| compound | space group | functional | second-order elastic constant C11 [GPa] |
|---|---|---|---|
| Lu12CuNi6Ag2Pt3 | I41/a | ML-r²SCAN | 148 |
| ScTe (scandium monotelluride) | P-6m2 | ML-r²SCAN+rVV10 | 110 |
| CaMg2Sc3Ag3Ir | P-6m2 | ML-r²SCAN | 111 |
| RbZnAs3O9 | R32 | ML-r²SCAN | 139 |